Compound	Symmetry	Case	Method	Remark	Result
hcp Os(101̄0)/tetragonal Cu₂CdGeSe₄(001) stack	-	-	ML-r²SCAN+rVV10 with HSE06 band edges	this method failed a lab check	n-type Schottky barrier 0.3 eV
wurtzite-stannite Ag₂ZnGeS₄	-	-	ML-HSE06	-	electronic contribution to the dielectric constant 5.7
orthorhombic Ba₂LuInSe₅	Cmc2₁, no. 36	-	ML-r²SCAN+rVV10	without LO-TO splitting	top zone-centre optical mode 246 cm^-1
monoclinic Al(TeO₄)F	C2/m, no. 12	-	ML-r²SCAN	-	predicted band-gap energy 2.9 eV
rock-salt LaBi(100)/tetragonal Nb₃Si₂(110)	-	-	ML-r²SCAN+rVV10	this method failed a lab check	W_sep 2.0 J/m2
Sc9Cr4Ge	P63/mmc	-	ML-r²SCAN	-	predicted band-gap energy 0.0 eV
melt-quenched amorphous Si₀.₈₈Y₀.₁₂Ox	-	-	an ML model of a learned potential	-	density 2.5 g/cm3
monoclinic Cu₃POSe₃	Cm, no. 8	nitrogen dopant on an oxygen site	ML-r²SCAN with HSE06 band edges	further charges may be stable	transition level ε(1−/0) measured from the VBM 0.0 eV
orthorhombic CoAu₂Zn₈	Immm, no. 71	-	ML-r²SCAN	-	ωp 4.4 eV
tetragonal MoNi₆Al	P4/mmm, no. 123	-	ML-PBEsol + spin-orbit coupling	-	resistivity ρ at 300 K 36 μΩ-cm
monoclinic Bi₃Ge₂O₆Cl₅	C2/m, no. 12	-	ML-r²SCAN	-	mh* 2.5 m0
orthorhombic MoRh₂Pt	Amm2, no. 38	-	ML-r²SCAN	-	E_form -0.3 eV per atom
monoclinic BaTi₅O₁₁	P2₁/c, no. 14	-	ML-r²SCAN	-	electronic contribution to the dielectric constant 5.4
BL V₂S	-	-	ML-r²SCAN+rVV10	this method failed a lab check	work of separation W_sep 0.52 J/m2
V8Ag	C2/m	-	ML-r²SCAN	-	predicted band-gap energy 0.0 eV
tetragonal AlGa₂Ag₃Te₃Se₃	P4/mmm, no. 123	-	ML-r²SCAN+rVV10	-	shear modulus μ 16 GPa
rhombohedral Co₃Zn₄ (112̄3) surface	R3̄m, no. 166	-	ML-r²SCAN	-	work function φ 4.4 eV
rhombohedral Cs₂O(0001)/trigonal Li₂CeP₂(0001) interface	-	-	ML-r²SCAN+rVV10 with HSE06 band edges	-	Ev(film) - Ev(substrate) 0.4 eV
CuGa5S8	C2	Fe on Ga's site	ML-r²SCAN with HSE06 band edges	further charges may be stable	transition level ε(0/1+) measured from the VBM 0.1 eV
I-42m Zr3GeO8(001) on R-3 CaPtF6(01-12)	-	-	ML-r²SCAN+rVV10 with HSE06 band edges	-	Ev(film) - Ev(substrate) 0.4 eV
tetragonal Ti₃MnFe₄Co₄PtSi₃	P4/mmm, no. 123	-	ML-r²SCAN	-	predicted band-gap energy 0.0 eV
V7Cr5Co2Pt6	P4/mmm	-	ML-GGA-PBEsol	-	E_form -0.3 eV per atom
orthorhombic PtZn₅Ga₂	Pbam, no. 55	-	ML-r²SCAN	-	ωp 6.5 eV
orthorhombic Y₂MoO₄(SeO₃)₂	Pnma, no. 62	-	ML-r²SCAN	-	mh* 5 m0